Ba2MoO5 (Pna21) / ML-r2SCAN+U / electronic part of the relative permittivity (ε_el) 4.2
NbW/amorphous SiO2 interface / ML-r²SCAN (remark: a learned potential made the glass) / work of adhesion W_ad for rigid separation 2.2 J m⁻²
Sn5Pt5Zr4Sc (R3m) / ML-r²SCAN / estimated band gap 0.0 eV
PdPb2 deposited on GaN(10-10) / ML-r²SCAN / specific interfacial energy 1.6 J m⁻²